Values estimated by a neural network (not simulated directly).

With ML-DFT-r2SCAN, we obtain for the (0001) surface of RhTc8Th2La [P6/mmm, #191] a surface formation energy of 1.94 J m⁻².

With ML-DFT-r2SCAN, we obtain for V9Se8 [P1, #1] a hole effective mass of 5.3 mₑ.